# Neural-network predictions for known or invented materials

Q: What does ML-r²SCAN with spin–orbit coupling give for Mn8H12CdN8O4 (No. 14)?
A: The spin-splitting coefficient αCB is 0.000 eV Å.